Estimates, from a fitted model

For each compound: ML-estimated volume per atom [Å³/atom]; ML-estimated total thermal conductivity [W/(cm K)]; ML-estimated Debye temperature [K]; ML-estimated bulk modulus [GPa]
DyZnGa (space group P63mc) 20.1 0.188 344 79
Lu2CoO4 12.71 0.0423 378 162
Ca2V3BiO11 13.58 0.0179 373 89
Ag2SrS2O6 14.70 0.0076 255 45.6
Eu6Cr23 16.98 0.062 311 79
Ta2S3O14 12.73 0.0455 362 48.9
PbGe2Br4N4 25.2 0.0131 161 17.7
LaSnTe 30.6 0.107 217 57
Eu0.95Sr0.05 47.5 0.0116 118 12.1
Ba2Cd(PO4)2 14.16 0.0172 360 75
Ga1.49In0.51Se3 25.6 0.0103 221 39.5
ZnH6C2Se2O6 11.69 0.0121 259 19.8
Na2ZrW3O12 12.21 0.0242 337 100
MgH8C4SBrO 11.91 0.0176 259 12.3
Pr2Pt17 16.73 0.273 242 213
NaSH8C4O4 10.07 0.0180 316 15.7
Cs1.96K0.04TlMoF6 20.7 0.0079 186 35.5
Mo2Zn2NiP3 14.29 0.087 425 153
Cs3TlCoBrO4 26.1 0.0085 149 26.4
TiBRu 11.50 0.246 594 262
Y4GeTe4 30.3 0.0128 240 49.0
Tb2Zr2S2O5 15.90 0.0309 426 134
H4In2Si8O21 11.86 0.0259 484 60
La2Se3O12 14.86 0.0212 309 60